Estimates, from a fitted model

Columns: ML-estimated band-gap energy [eV]; ML-estimated thermal conductivity [W/(m K)]; ML-estimated rigidity modulus [GPa]; ML-estimated melting point [K]; ML-estimated high-frequency dielectric constant
Li6CdGeAs4 1.23 2.5 31.8 1200 8.6
SrPrCuO4 1.32 2.9 66 1700 6.3
Sn0.92Ge0.08S2 2.30 2.8 18.9 980 6.5
AgGdTe2 (R3m) 1.10 0.8 19.7 1400 10.0
K2TeCuO4 2.26 1.9 17.2 1100 3.25
LiMn1.96Ti0.04O4 1.21 4.1 44.1 1600 5.4
NdGdB2O6 6.12 3.3 61 1800 3.53
K0.25Rb0.75Br (Fm-3m) 6.86 1.8 6.8 920 2.35
Rb2LiYCl6 7.24 0.9 11.5 960 2.73
Na0.5Cu0.5In5S8 1.83 1.6 21.4 1200 6.4
CsBa0.8Sr0.2AsO4 5.24 1.3 23.5 1500 2.97
Cu8Si0.75Ge0.25Se6 1.27 0.9 23.9 1200 9.3
Y4Se2N2O 2.33 3.8 46.5 2000 5.8
K1.88Cs0.12SrTa2O7 3.80 2.0 64 1800 3.78
MoN2 1.54 56 186 1900 14.5
RbPd2Cl5 1.94 1.3 7.5 650 3.92